Estimated by a model fitted to DFT

## Pm-3m NdB6(111) on F-43m TiNiSn(110)
ML-predicted r²SCAN+rVV10 results
remark: this method failed a lab check: work of separation
interface separation energy: 2.27 J/m^2

## film of CuZn(110) on baryte-structured BaSO4(100)
ML-predicted r²SCAN+rVV10 results
remark: this method failed a lab check: a work of adhesion's change between two substrates
work of interfacial separation per unit area: 0.51 J/m^2

## Ho(10-11) [P63/mmc]/Mo5Si3(100) [I4/mcm]
ML-predicted r²SCAN+rVV10 results
interface separation energy: 3.5 J/m^2

## P63/mmc Nd(0001) on Im-3m Cs(110)
ML-predicted r²SCAN+rVV10 results
interface separation energy: 0.45 J/m^2

## LaMg(100) [Pm-3m]/Y3Ge5(011) [Fdd2]
ML-predicted r²SCAN+rVV10 results
interface separation energy: 2.69 J/m^2

## AlSb(110) [F-43m]/K2O(110) [Fm-3m]
ML-predicted r²SCAN+rVV10 results
interface separation energy: 1.71 J/m^2

## film of Sr(001) on scheelite-structured HfGeO4(112)
ML-predicted r²SCAN+rVV10 results
remark: this method failed a lab check: a work of adhesion's change between two substrates
work of interfacial separation per unit area: 2.36 J/m^2